A fitted model's guesses for known or invented materials (not first-principles results).

Task: estimate the ML-r2SCAN+rVV10 result for LiYbFr2Cl6 [Fm-3m, #225].
Answer: mean electron mass 17.9 electron masses

Task: estimate the ML-r2SCAN meta-GGA result for Zn31PbS32 [P-43m, #215].
Answer: mean electron mass 0.260 electron masses

Task: estimate the ML-r2SCAN+rVV10 result for RhCaBaP [F-43m, #216].
Answer: mean electron mass 0.46 electron masses

Q: What does ML-r2SCAN meta-GGA give for Sn4AgLiK2F12 [Pmm2, #25]?
A: The mean electron mass is 1.03 electron masses.

Q: What does ML-r2SCAN meta-GGA give for Sm2Hf2O7 [P21/c]?
A: The mean electron mass is 0.88 electron masses.

Q: What does ML-r2SCAN meta-GGA give for ZrCdTcPbO6 [P21]?
A: The mean electron mass is 5.1 electron masses.

Task: estimate the ML-HSE06 with spin-orbit coupling where it matters, over all directions result for Mn3ZrTh2Sr6S15 [C2/c, #15].
Answer: mean electron mass 1.16 electron masses

Q: What does ML-r2SCAN meta-GGA give for SrPdIr2H8 [R-3, #148]?
A: The mean electron mass is 0.68 electron masses.